Approximate values from a learned model for possibly hypothetical materials (not calculations)

We ran ML-r2SCAN+rVV10 on tetragonal Cu₂HgSiTe₄ (110) on top of monoclinic Sc₂Si₂O₇ (010) (remark: this method failed a lab check) and found that its interfacial work of separation is 0.63 J/m2.

When Sr₃(AsO₄)₂ (R3̄m, no. 166) is calculated with ML-r2SCAN (remark: without LO-TO splitting), the highest-frequency Γ mode without LO–TO splitting is 866 1/cm.

We ran ML-r2SCAN+rVV10 on the (010) surface of TiO(SeO4) (C2/c) and found that its ionization potential (IP) is 8.49 eV.

When the (001) CrPt₃Zn₂ surface (C2/m, no. 12) is calculated with ML-r2SCAN, the E_surf is 1.55 J/m2.

We ran an ML model of a learned potential on a-Ga₃₆Ge₁₇Si₉Se₃S₃₅ and found that its dens. is 3.78 g/cm^3.

We ran ML-r2SCAN+rVV10 with HSE06 band edges on the orthorhombic NiSi (011)/tetragonal LaCuOS (001) interface (remark: this method failed a lab check) and found that its electron barrier height is 1.87 eV.

We ran ML-r2SCAN+U on Sr₂LaCr₂O₇ (I4/mmm, no. 139) and found that its elastic shear modulus is 92 GPa.

We ran ML-r2SCAN on Dy₃Pd₂Ga₉ (Immm, no. 71) and found that its bulk modulus is 98 GPa.